Estimated by a model fitted to DFT

Calculations on the Nb_Al-Sr_Al pair in α-Al2O3 (space group R-3c) with ML-HSE06 (remark: shallow levels aren't counted) yield a transition level above valence band (+3/+2) of 0.19 eV. Calculations on a complex of Te substituting for O and one F atom in place of a host O atom at nearest-neighbour separation in monoclinic HfO2 with estimated HSE06 (remark: shallow levels aren't counted) yield a transition level above valence band (+3/+1) of 1.79 eV. Calculations on a missing Si atom beside substitutional Mg on the Si sublattice in α-quartz SiO2 with surrogate HSE06 (remark: shallow levels aren't counted) yield a thermodynamic charge transition level (0/-1) from the valence band of 2.92 eV.